ML-r2SCAN with hybrid band edges gives a-Si0.5Sm0.5O1.27N0.32 on top of 4H-SiC (remark: a learned potential made the glass; this method failed a lab check; 4f levels left out) a conduction band lineup (insulator measured from the semiconductor) of 1.29 eV.

ML-r2SCAN with hybrid band edges gives a-BeZrO3 on top of Si (remark: a learned potential made the glass; this method failed a lab check) a conduction band lineup (insulator measured from the semiconductor) of 1.52 eV.

ML-r2SCAN with hybrid band edges gives a-Ta0.6Ge0.4Se2.3 on top of GaN (remark: a learned potential made the glass; this method failed a lab check) a conduction band lineup (insulator measured from the semiconductor) of 0.91 eV.

ML-r2SCAN with hybrid band edges predicts that a-Hf0.9Zr0.1O2 on top of 1L-MoSe2 (remark: a learned potential made the glass; this method failed a lab check) has a conduction band lineup (insulator measured from the semiconductor) of 1.85 eV.

ML-r2SCAN with hybrid band edges gives a-Ho2O3 on top of Si (remark: a learned potential made the glass; this method failed a lab check; 4f levels left out) a conduction band lineup (insulator measured from the semiconductor) of 1.48 eV.

ML-r2SCAN with hybrid band edges gives a-Si0.6Pr0.4O1.8 on top of 4H-SiC (remark: a learned potential made the glass; this method failed a lab check; 4f levels left out) a conduction band lineup (insulator measured from the semiconductor) of 1.91 eV.

ML-r2SCAN with hybrid band edges gives a-Al0.5Sc0.5O0.91N0.39 on top of 4H-SiC (remark: a learned potential made the glass; this method failed a lab check) a conduction band lineup (insulator measured from the semiconductor) of 0.56 eV.

ML-r2SCAN with hybrid band edges predicts that a-Ba0.7Zr0.3O1.3 on top of 4H-SiC (remark: a learned potential made the glass; this method failed a lab check) has a conduction band lineup (insulator measured from the semiconductor) of -0.06 eV.

ML-r2SCAN with hybrid band edges gives amorphous Ta0.7Dy0.3O2.2 on monolayer WSe2 (remark: a learned potential made the glass; this method failed a lab check; 4f levels left out) a conduction band lineup (insulator measured from the semiconductor) of 0.84 eV.

ML-r2SCAN with hybrid band edges predicts that a-Ti0.9Hf0.1O2 on top of GaN (remark: a learned potential made the glass; this method failed a lab check) has a conduction band lineup (insulator measured from the semiconductor) of 0.65 eV.

ML-r2SCAN with hybrid band edges predicts that amorphous Hf0.8Ga0.2O1.9 on InAs (remark: a learned potential made the glass; this method failed a lab check) has a conduction band lineup (insulator measured from the semiconductor) of 3.21 eV.

ML-r2SCAN with hybrid band edges gives a-TaErO4 on top of GaN (remark: a learned potential made the glass; this method failed a lab check; 4f levels left out) a conduction band lineup (insulator measured from the semiconductor) of 1.60 eV.

ML-r2SCAN with hybrid band edges predicts that a-Nb0.6Hf0.4O2.3 on top of GaN (remark: a learned potential made the glass; this method failed a lab check) has a conduction band lineup (insulator measured from the semiconductor) of 0.98 eV.

ML-r2SCAN with hybrid band edges predicts that a-Al0.5Ti0.5O1.5N0.17 on top of GaN (remark: a learned potential made the glass; this method failed a lab check) has a conduction band lineup (insulator measured from the semiconductor) of 1.03 eV.

ML-r2SCAN with hybrid band edges gives amorphous Lu0.6P0.4O1.9 on GaAs (remark: a learned potential made the glass; this method failed a lab check) a conduction band lineup (insulator measured from the semiconductor) of 3.12 eV.

ML-r2SCAN with hybrid band edges gives a-Sc0.8Si0.2O1.6 on top of 1L-MoS2 (remark: a learned potential made the glass; this method failed a lab check) a conduction band lineup (insulator measured from the semiconductor) of 2.76 eV.

ML-r2SCAN with hybrid band edges predicts that a-Y0.7Nd0.3O1.5 on top of Ge (remark: a learned potential made the glass; this method failed a lab check; 4f levels left out) has a conduction band lineup (insulator measured from the semiconductor) of 2.50 eV.

ML-r2SCAN with hybrid band edges predicts that amorphous Si0.9Al0.1O1.19N0.51 on monolayer MoS2 (remark: a learned potential made the glass; this method failed a lab check) has a conduction band lineup (insulator measured from the semiconductor) of 2.66 eV.

ML-r2SCAN with hybrid band edges predicts that a-La0.6Sc0.4O1.5 on top of InAs (remark: a learned potential made the glass; this method failed a lab check) has a conduction band lineup (insulator measured from the semiconductor) of 3.37 eV.

ML-r2SCAN with hybrid band edges gives a-Hf0.9Al0.1O1.19N0.51 on top of GaN (remark: a learned potential made the glass; this method failed a lab check) a conduction band lineup (insulator measured from the semiconductor) of 1.17 eV.

ML-r2SCAN with hybrid band edges gives a-Si0.7Ti0.3O2 on top of 1L-WS2 (remark: a learned potential made the glass; this method failed a lab check) a conduction band lineup (insulator measured from the semiconductor) of 1.16 eV.

ML-r2SCAN with hybrid band edges gives a-Ta0.9Hf0.1O2.45 on top of GaAs (remark: a learned potential made the glass; this method failed a lab check) a conduction band lineup (insulator measured from the semiconductor) of 1.19 eV.

ML-r2SCAN with hybrid band edges gives a-Ta0.6Si0.4O2.3 on top of SiGe (remark: a learned potential made the glass; this method failed a lab check) a conduction band lineup (insulator measured from the semiconductor) of 1.27 eV.

ML-r2SCAN with hybrid band edges gives amorphous Hf0.8Ca0.2O1.8 on GaN (remark: a learned potential made the glass; this method failed a lab check) a conduction band lineup (insulator measured from the semiconductor) of 1.95 eV.